We note that Ag3Rh2S4 has an ML-estimated lattice part of the thermal conductivity of 0.34 W/(m K).
Panel (b): AgAl0.95Ga0.05Te2, room-temperature ML-estimated band gap 2.07 eV.
Update: Ag2In2Ge0.6Si0.4Se6 ML-estimated band gap is 1.49 eV.
Panel (b): ZrAsS4, room-temperature ML-estimated highest phonon frequency 446 wavenumbers.
Mn3P4Pt3 is associated with an ML-estimated total thermal conductivity of 8.6 W/m·K.
Using Zn0.0247Sc0.0043Hf0.029In0.942N? Its ML-estimated E_g is 1.61 electron volts.
# room-temperature ML-estimated Young's modulus for Li0.3Mg0.7
value = '44.9 GPa'
Take the ML-estimated workfunction of WSb2 to be 5.2 eV.
Chapter 3 focuses on FeNdS3, with an ML-estimated high-frequency dielectric constant of 8.3.
Hint: PbS0.74Se0.26 has an ML-estimated thermal conductivity of 0.018 W/(cm K).
Note that the room-temperature ML-estimated Debye temperature of Cu2KTe2 is 190 K.
Lab notebook, p. 12: PbNdNO2, ML-estimated fundamental gap = 1.9 electronvolts
entry: V2Sr3P6 | ML-estimated atomic volume | 21.5 Å³ per atom
Key facts about Nb2.8Ti0.2Sb7
• ML-estimated elastic stiffness constant C12: 39.7 GPa
The tabulated ML-estimated Debye temperature of monoclinic Bi2AgCaO8 (C2/m) is 288 kelvin.
Ga3B5Br12's ML-estimated highest phonon frequency is 900 cm⁻¹.